Machine-learning estimates, not calculations

Formula & Method & W$_{sep}$ [J/m²] \\
\hline
tetragonal FeGa$_{3}$ (101)/orthorhombic NaAlF$_{4}$ (010) interface & surrogate r2SCAN+rVV10 & 0.3 \\
hexagonal Zr$_{5}$Ge$_{3}$ (10$\bar{1}$0)/orthorhombic CoGe$_{2}$ (111) interface & surrogate r2SCAN+rVV10 & 3.2 \\